Output of a DFT surrogate for possibly hypothetical materials (not first-principles results):

When β-Al1.25In0.5Ga0.25O3/β-Al1.5Ga0.5O3 on β-Al0.75In0.25GaO3(−201) is calculated with an ML model of a dielectric-dependent hybrid + spin-orbit coupling (remark: this method failed a lab check), the CBO (β-Al1.5Ga0.5O3 relative to β-Al1.25In0.5Ga0.25O3) is 0.5 eV. When a crystalline Nb3MoN4/a-HfO2 stack, with 4.5 interfacial O atoms per nm² is calculated with ML-DFT (r2SCAN) (remark: a learned potential made the glass; this method failed a lab check), the EWF is 4.8 eV. When ThAg2SnHgTe6 (Imm2) is calculated with ML-hybrid DFT (HSE06), the predicted Eg is 0.6 eV. When the MgF2 (100)/BaO2H2 (001) interface is calculated with ML-r2SCAN+rVV10 with HSE06 band edges, the VBO (MgF2 relative to BaO2H2) is -3.7 eV. When a (21-1) slab of MgPdBi2 (Pm) is calculated with an ML model of the study of adsorption in HSE06 (starting from r2SCAN's structures), the DFT-HSE06 adsorption energy of atomic hydrogen is 0.2 eV. When Co0.76Fe0.1Y0.06B0.08 metallic glass is calculated with ML-DFT (r2SCAN) (remark: a learned potential made the glass; the modulus is about 15% above a fully relaxed glass's), the modulus of elasticity is 138 GPa. We ran ML-hybrid DFT (HSE06) on Sr2CaGa4SO11 (P-1) and found that its high-frequency dielectric constant is 3.0. When interstitial As in Mg3As2 (Ia-3) is calculated with ML-r2SCAN with HSE06 band edges (remark: further charges may be stable), the E(0/1-) - E_VBM is 1.3 eV.